* orthorhombic P1 Pd1 Zr2 (space group No. 38): ML-r2SCAN meta-GGA R_min at the reflectivity dip 43.4 %
* BaPt2In2 (space group P4/nmm): ML-r2SCAN meta-GGA R_min at the reflectivity dip 39.6 %
* orthorhombic Ag22 Co2 Ir1 Ni11 (space group No. 65): ML-r2SCAN meta-GGA R_min at the reflectivity dip 53.9 %
* orthorhombic La2 Li5 Mg2 Rh1 (space group No. 25): ML-r2SCAN+rVV10 R_min at the reflectivity dip 47.4 %
* hexagonal Si2 Ti1 V1 (space group No. 187): ML-r2SCAN meta-GGA R_min at the reflectivity dip 43.8 %
* orthorhombic Au1 Ca1 Pt1 Zr5 (space group No. 44): ML-r2SCAN meta-GGA R_min at the reflectivity dip 51.7 %
* monoclinic Ba1 N3 S6 Ta6 (space group No. 12): ML-r2SCAN meta-GGA R_min at the reflectivity dip 32.4 %
* tetragonal Al1 Cu4 Mn1 Ni2 (space group No. 85): ML-r2SCAN meta-GGA R_min at the reflectivity dip 52.4 %
* Mg3Sc9Zn4In2Fe6 (space group P-6m2): ML-r2SCAN meta-GGA R_min at the reflectivity dip 49.0 %
* monoclinic S1 Te5 Y4 (space group No. 12): ML-r2SCAN+rVV10 R_min at the reflectivity dip 28.9 %
* hexagonal Ag3 Ge2 Sc3 Si1 (space group No. 189): ML-r2SCAN meta-GGA R_min at the reflectivity dip 46.5 %
* Au3SrNi (space group Pm-3m): ML-r2SCAN meta-GGA R_min at the reflectivity dip 47.4 %
* La2Y4Si3Ge (space group P-4m2): ML-r2SCAN meta-GGA R_min at the reflectivity dip 43.9 %
* trigonal In2 N2 Nb1 Ta3 (space group No. 156): ML-r2SCAN meta-GGA R_min at the reflectivity dip 47.6 %
* Sr2Mg3AgSn4 (space group P-4m2): ML-r2SCAN meta-GGA R_min at the reflectivity dip 41.7 %
* tetragonal Ba1 Ir1 P2 Pt1 (space group No. 119): ML-r2SCAN meta-GGA R_min at the reflectivity dip 28.5 %